Predictions of a model fitted to DFT for real and hypothetical materials (not calculations)

When BaAg₂SnSe₄ (No. 40) is calculated with ML-r2SCAN+rVV10 and r2SCAN, the highest electromechanical coupling constant K² (thickness mode) is 0.61 %. When Hg₃SeS₂ (No. 9) is calculated with ML-DFT-r2SCAN, the highest electromechanical coupling constant K² (thickness mode) is 1.79 %. When RbCa2(BO3)Cl2 (R32) is calculated with ML-DFT-r2SCAN, the highest electromechanical coupling constant K² (thickness mode) is 0.23 %. When CaHf₄O₉ (No. 5) is calculated with ML-DFT-r2SCAN, the highest electromechanical coupling constant K² (thickness mode) is 2.50 %.